As₂S₃ in R3̄m, No. 166, (0001) face; ML-r²SCAN+D4; ionization energy 5.88 eV
GaAuSeS in Cc, No. 9, (010) face; ML-r²SCAN+rVV10; ionization energy 6.09 eV
Mg₂Si₇S₁₆ in I4̄2m, No. 121, (100) face; ML-DFT (r2SCAN); ionization energy 6.33 eV
SnLa₂O₄ in P2₁/c, No. 14, (100) face; ML-DFT (r2SCAN); ionization energy 4.99 eV
HgCuRb₂Cl₆ in I4/mmm, No. 139, (103) face; ML-r²SCAN+U+rVV10; ionization energy 6.91 eV
Al2CS in P-4m2, (001) surface; ML-DFT (r2SCAN); ionization energy 5.51 eV
CaFeGe2O6 in C2/c, (001) surface; ML-r²SCAN+U+rVV10; ionization energy 4.50 eV
RuGa₂O₅ in C2/c, No. 15, (100) face; ML-DFT (r2SCAN); ionization energy 5.59 eV
LiTlBaMgAs₂O₁₂S in P3̄, No. 147, (112̄0) face; ML-r²SCAN+rVV10; ionization energy 7.42 eV
V₂MgCaO₄ in R3̄m, No. 166, (011̄8) face; ML-DFT (r2SCAN); ionization energy 1.63 eV
AlMn₂Na₅F₁₂ in P1̄, No. 2, (112) face; ML-r²SCAN+U; ionization energy 4.94 eV
CN in P6₃mc, No. 186, (101̄2) face; ML-DFT (r2SCAN); ionization energy 7.25 eV